Machine-learning estimates (not calculations):

Crystal	Functional	Result
interface of GaAs₁₋ₓSbₓ (x = 0.6875) with InₓAl₁₋ₓAs (x = 0.625), strained to InP (001)	ML-HSE06+SOC	predicted band gap of In₀.₆₂₅Al₀.₃₇₅As 1.15 eV
In0.125Ga0.875As0.0625Sb0.9375/AlAs on Al0.4375Ga0.5625As(001)	ML-HSE06+SOC	predicted band gap of AlAs 1.98 eV